Pt6GaSn (Pmm2) was studied in ML-DFT-r2SCAN, where its reflectivity at 550 nm equals 60 %.
Within ML-DFT-r2SCAN, YMgPd2Ga4 (Amm2) is found to have a reflectivity at 550 nm of 56 %.
La4Zr3Pt (R-3m) was studied in ML-DFT-r2SCAN, where its reflectivity at 550 nm equals 64 %.
Si2Au2BiTe (P4mm) was studied in ML-r²SCAN+rVV10, where its reflectivity at 550 nm equals 57 %.
PdIr3O8 (C2/m) was studied in ML-r²SCAN+rVV10, where its reflectivity at 550 nm equals 24 %.
Within ML-DFT-r2SCAN, SrTe4Sb2 (P4_2/mnm) is found to have a reflectivity at 550 nm of 57 %.
MgAu2Ga5 (C2/m) was studied in ML-DFT-r2SCAN, where its reflectivity at 550 nm equals 73 %.
Within ML-DFT-r2SCAN, Ti2Rh5Ir (Amm2) is found to have a reflectivity at 550 nm of 64 %.
Sc6CoAg5 (Cmmm) was studied in ML-DFT-r2SCAN, where its reflectivity at 550 nm equals 39 %.
La2Y12Sc3B6Ru15 (P4/mbm) was studied in ML-DFT-r2SCAN, where its reflectivity at 550 nm equals 48 %.
InMg2Pt (Cmcm) was studied in ML-DFT-r2SCAN, where its reflectivity at 550 nm equals 64 %.
SrNi2Sn2 (P4/nmm) was studied in ML-DFT-r2SCAN, where its reflectivity at 550 nm equals 50 %.
Ir4Ba (P3m1) was studied in ML-DFT-r2SCAN, where its reflectivity at 550 nm equals 57 %.
Within ML-DFT-r2SCAN, Ti2Ta2Ir (I4/mmm) is found to have a reflectivity at 550 nm of 57 %.
BaNiTiS3 (Cmcm) was studied in ML-DFT-r2SCAN, where its reflectivity at 550 nm equals 38 %.
Within ML-DFT-r2SCAN, NaMg2Cu4 (I4/mmm) is found to have a reflectivity at 550 nm of 75 %.
Within ML-DFT-r2SCAN, Na2Mg (P4/mmm) is found to have a reflectivity at 550 nm of 88 %.
Ni3Sb4 (P4/mmm) was studied in ML-DFT-r2SCAN, where its reflectivity at 550 nm equals 60 %.
Within ML-DFT-r2SCAN, CaPd3As (P4/nmm) is found to have a reflectivity at 550 nm of 54 %.
Within ML-DFT-r2SCAN, Ti2MnFePt2Si2 (P-4m2) is found to have a reflectivity at 550 nm of 51 %.
Y3SiTe2 (C2/m) was studied in ML-r²SCAN+rVV10, where its reflectivity at 550 nm equals 33 %.
Within ML-DFT-r2SCAN, TaMg3 (Pm-3m) is found to have a reflectivity at 550 nm of 52 %.
BaCa9Ga17Ag7Pt6 (I4mm) was studied in ML-DFT-r2SCAN, where its reflectivity at 550 nm equals 60 %.
Within ML-DFT-r2SCAN, La2PdGa3 (Pmm2) is found to have a reflectivity at 550 nm of 46 %.